Surrogate-model predictions for materials that may not exist (not first-principles results).

ML-r2SCAN+rVV10 with HSE06 band edges run on Os (0001) on cubic perovskite-structured KTaO3 (110) finished: electron barrier = 0.00 eV
ML-r2SCAN+rVV10 with HSE06 band edges run on In(101) on CuAlO2(01−12) (delafossite structure) finished: electron barrier = 1.35 eV
ML-r2SCAN+rVV10 with HSE06 band edges run on Al (111) on fluorite-structured PbF2 (111) finished: electron barrier = 1.66 eV
ML-r2SCAN+rVV10 with HSE06 band edges run on Au (111) on zircon-structured YVO4 (100) finished: electron barrier = 0.74 eV
ML-r2SCAN+rVV10 with HSE06 band edges run on Pb (111) on paratellurite-structured TeO2 (101) finished: electron barrier = 1.38 eV
ML-r2SCAN+rVV10 with HSE06 band edges run on Fe(110) on LiNbO3(11−20) (lithium niobate structure) finished: electron barrier = 0.94 eV
ML-r2SCAN+rVV10 with HSE06 band edges run on Fe(110) on LaInO3(010) (orthorhombic perovskite structure) finished: electron barrier = 1.44 eV
ML-r2SCAN+rVV10 with HSE06 band edges run on TiAl (101) on berlinite-structured GaPO4 (01−12) finished: electron barrier = 2.12 eV
ML-r2SCAN+rVV10 with HSE06 band edges run on Pd (001) on shcherbinaite-structured V2O5 (001) finished: electron barrier = 0.54 eV
ML-r2SCAN+rVV10 with HSE06 band edges run on Sn(100) on LiTaO3(11−20) (lithium niobate structure) finished: electron barrier = 0.99 eV
ML-r2SCAN+rVV10 with HSE06 band edges run on Pt(001) on KBr(001) (rock salt structure) finished: electron barrier = 2.69 eV
ML-r2SCAN+rVV10 with HSE06 band edges run on Co (0001) on Zr-terminated orthorhombic perovskite-structured CaZrO3 (010) finished: electron barrier = 2.32 eV
ML-r2SCAN+rVV10 with HSE06 band edges run on Ba(110) on TiO2(100) (rutile structure) finished: electron barrier = 0.23 eV
ML-r2SCAN+rVV10 with HSE06 band edges run on Cu (001) on orthorhombic perovskite-structured LaInO3 (001) finished: electron barrier = 1.54 eV
ML-r2SCAN+rVV10 with HSE06 band edges run on CuAu (101) on β-NaFeO2-structured LiGaO2 (100) finished: electron barrier = 2.14 eV
ML-r2SCAN+rVV10 with HSE06 band edges run on Ce (001) on Ga2O3 (0001) (corundum type) finished: electron barrier = 0.31 eV